formula & method & remark & gate electrode EWF [eV] \\
\hline
a-ZrO$_{2}$ with a W$_{3}$Ga metal gate & ML-r2SCAN & a learned potential made the glass; this method failed a lab check & 4.10 \\
a-Al$_{2}$O$_{3}$ with an Al$_{3}$Be metal gate, with 4.5 O/nm² at the interface & ML-r2SCAN & a learned potential made the glass; this method failed a lab check & 3.48 \\
a-ZrO$_{2}$ with a Tl$_{3}$Be metal gate, with 4.5 O/nm² at the interface & ML-r2SCAN & a learned potential made the glass; this method failed a lab check & 4.33 \\
a-HfO$_{2}$ with a CoRu metal gate & ML-r2SCAN & a learned potential made the glass; this method failed a lab check & 4.39 \\